Surrogate-model predictions

silicon, Ge_Si-V_Si pair | surrogate HSE06 | pair binding energy at total charge -1: 0.44 eV
4H-SiC, Al on Si's site next to interstitial Ni | ML-estimated HSE06 | binding energy (positive if they attract) (Al_Si(-1) + Ni_i(+2) → Al_Si–Ni_i(+1)): 1.36 eV
baddeleyite-type HfO2, F substituting for O adjacent to the Na-on-Hf substitution | ML-estimated HSE06 | complex binding energy, F_O(+1) + Na_Hf(+1) → F_O–Na_Hf(+2): 0.27 eV